Surrogate-model predictions

| formula | space group | system | theory | migration barrier [eV] |
|---|---|---|---|---|
| SiC | P63mc | N migration by the interstitial mechanism, 4H, charge +1 | ML-estimated r²SCAN | 2.46 |
| HfO$_{2}$ (hafnium oxide) | No. 29 | S$_\text{i}$ migration, polar orthorhombic, neutral | surrogate r²SCAN | 0.95 |
| ZnSe (zinc selenide) | No. 216 | Si$_\text{i}$ migration, zinc-blende, -2 charge state | surrogate HSE06 | 0.98 |